compound	theory	remark	valence band offset Ev(first layer) − Ev(second layer) [eV]
In0.6875Al0.25Ga0.0625As/In0.5625Ga0.4375As on InP(001)	ML-HSE06 + spin-orbit coupling	this method failed a lab check	-0.09